# Values estimated by a neural network for materials that may not exist

[ML-hybrid DFT (HSE06)] (10-10)-oriented KF surface (#194), from the bulk band edges: ionization potential = 7.01 eV